Estimated by a model fitted to DFT

Within ML-HSE06, P on Hf's site next to Ti on Hf's site in polar orthorhombic HfO2 is found to have a complex binding energy with E_F at mid-gap of 0.44 eV.

Within surrogate HSE06, the Si_C-Sn_Si complex in 4H-SiC (remark: shallow levels aren't counted) is found to have a location of ε(+1/0) above the valence band edge of 0.58 eV.